Estimates, from a fitted model

# ML-estimated Debye temperature [K]; ML-estimated atomic volume Ω [Å³]; ML-estimated thermal conductivity [W/(cm K)]
Br4Cu3N10: 172 18.61 0.020
K2Ge3O4: 303 18.49 0.027
Sr2Mo2O7: 417 13.87 0.08
Ho7Te2Pt2: 197 26.3 0.034
TaTi (Im-3m): 189 17.76 0.19
MoTaMn: 367 14.90 0.23
SrCu2GeTe4: 197 28.2 0.011
La2Cu2Ge5: 310 19.62 0.19